Surrogate-model predictions

At the ML-estimated r2SCAN+rVV10 level, molybdenum(100) with an iron rhodium (111) overlayer shows a work per unit area to separate the interface into two free surfaces of 5 J m⁻².
At the ML-estimated r2SCAN+rVV10 level, indium(101) with a palladium(100) overlayer shows a work per unit area to separate the interface into two free surfaces of 3.5 J m⁻².
According to ML-estimated r2SCAN+rVV10, Ta2Ni(211) with an aluminum(100) overlayer has a work per unit area to separate the interface into two free surfaces of 4.3 J m⁻².
According to ML-estimated r2SCAN+rVV10, Cs2Se3(110) with an indium phosphide (111)B overlayer has a work per unit area to separate the interface into two free surfaces of 0.9 J m⁻².
According to ML-estimated r2SCAN+rVV10, Pm-3n Mo3Si(100) on P-3m1 SrZn2P2(0001) (remark: this method failed a lab check: work of separation) has a work per unit area to separate the interface into two free surfaces of 2.7 J m⁻².
According to ML-estimated r2SCAN+rVV10, Bi2In4S9(001) with a potassium bromide (110) overlayer has a work per unit area to separate the interface into two free surfaces of 0.4 J m⁻².
At the ML-estimated r2SCAN+rVV10 level, cesium hexachloroplumbate(IV) (111) with a Pt3Ge2(001) overlayer (remark: this method failed a lab check: work of separation) shows a work per unit area to separate the interface into two free surfaces of 0.7 J m⁻².
According to ML-estimated r2SCAN+rVV10, SrHg(110) with a Co2MnSi(110) overlayer has a work per unit area to separate the interface into two free surfaces of 2.2 J m⁻².
At the ML-estimated r2SCAN+rVV10 level, chromium dioxide (101) with a triiron silicide (111) overlayer shows a work per unit area to separate the interface into two free surfaces of 2.8 J m⁻².
At the ML-estimated r2SCAN+rVV10 level, monoclinic hafnium oxide (111) with a lithium nitride (11-20) overlayer shows a work per unit area to separate the interface into two free surfaces of 2.2 J m⁻².
According to ML-estimated r2SCAN+rVV10, hafnium trisulfide (001) with a cesium sulfide (100) overlayer has a work per unit area to separate the interface into two free surfaces of 0.4 J m⁻².
According to ML-estimated r2SCAN+rVV10, MgBe2N2(0001) with a RbErS2(0001) overlayer has a work per unit area to separate the interface into two free surfaces of 0.2 J m⁻².
According to ML-estimated r2SCAN+rVV10, P63/mcm Sc5Ge3(10-11) on P-3m1 CaCd2As2(0001) (remark: this method failed a lab check: work of separation) has a work per unit area to separate the interface into two free surfaces of 1.6 J m⁻².
At the ML-estimated r2SCAN+rVV10 level, calcium sulfide (100) with a Cu6Sn5(001) overlayer (remark: this method failed a lab check: work of separation) shows a work per unit area to separate the interface into two free surfaces of 0.7 J m⁻².
At the ML-estimated r2SCAN+rVV10 level, silver oxide (100) with a niobium tetratelluride (100) overlayer (remark: this method failed a lab check: work of separation) shows a work per unit area to separate the interface into two free surfaces of 1.4 J m⁻².
According to ML-estimated r2SCAN+rVV10, LaNi2(100) with a VTc(110) overlayer has a work per unit area to separate the interface into two free surfaces of 3.6 J m⁻².
At the ML-estimated r2SCAN+rVV10 level, lead(001) in contact with A-type sesquioxide-structured lanthanum oxide (0001) (remark: this method failed a lab check: a work of adhesion's change between two substrates) shows a reversible work per unit area to separate the interface into two free surfaces of 0.4 J m⁻².
At the ML-estimated r2SCAN+rVV10 level, Zr3AlN(001) with a TiRu(111) overlayer shows a work per unit area to separate the interface into two free surfaces of 4.1 J m⁻².
According to ML-estimated r2SCAN+rVV10, Cu2SiSe3(010) with a NaHoS2(10-14) overlayer has a work per unit area to separate the interface into two free surfaces of 0.7 J m⁻².
According to ML-estimated r2SCAN+rVV10, trimolybdenum silicide (100) with a Mo3Te4(10-11) overlayer has a work per unit area to separate the interface into two free surfaces of 2.4 J m⁻².
At the ML-estimated r2SCAN+rVV10 level, lanthanum dihydride (110) with a silver(100) overlayer shows a work per unit area to separate the interface into two free surfaces of 1.3 J m⁻².
According to ML-estimated r2SCAN+rVV10, zirconium tritelluride (10-1) with a ScPt3(110) overlayer has a work per unit area to separate the interface into two free surfaces of 2.5 J m⁻².
At the ML-estimated r2SCAN+rVV10 level, indium phosphide (110) with an yttrium hexaboride (111) overlayer (remark: this method failed a lab check: work of separation) shows a work per unit area to separate the interface into two free surfaces of 0.9 J m⁻².
At the ML-estimated r2SCAN+rVV10 level, Fm-3m Fe3Al(111) on P-3m1 La2O2S(0001) (remark: this method failed a lab check: work of separation) shows a work per unit area to separate the interface into two free surfaces of 2.4 J m⁻².
At the ML-estimated r2SCAN+rVV10 level, P4/mmm CuAu(110) on Pm-3m NbRh3(100) shows a work per unit area to separate the interface into two free surfaces of 3.8 J m⁻².
According to ML-estimated r2SCAN+rVV10, Pm-3n Nb3Pt(110) on R-3m Ba3Nb2O8(0001) (remark: this method failed a lab check: work of separation) has a work per unit area to separate the interface into two free surfaces of 1.3 J m⁻².
At the ML-estimated r2SCAN+rVV10 level, LaZn(111) with a MgPd(110) overlayer shows a work per unit area to separate the interface into two free surfaces of 2.1 J m⁻².
At the ML-estimated r2SCAN+rVV10 level, tantalum hemicarbide (0001) with a LiPd(10-10) overlayer shows a work per unit area to separate the interface into two free surfaces of 4.2 J m⁻².
At the ML-estimated r2SCAN+rVV10 level, magnesium chloride (0001) with a Ba2PCl(0001) overlayer shows a work per unit area to separate the interface into two free surfaces of 0.2 J m⁻².
At the ML-estimated r2SCAN+rVV10 level, Y3TaO7(010) with a V3Ge(100) overlayer (remark: this method failed a lab check: work of separation) shows a work per unit area to separate the interface into two free surfaces of 1.5 J m⁻².
According to ML-estimated r2SCAN+rVV10, Nb2B3(010) with a Pt2Ge(10-10) overlayer has a work per unit area to separate the interface into two free surfaces of 4.4 J m⁻².
According to ML-estimated r2SCAN+rVV10, disilicon dinitride oxide (010) with a trinickel silicide (111) overlayer (remark: this method failed a lab check: work of separation) has a work per unit area to separate the interface into two free surfaces of 2.4 J m⁻².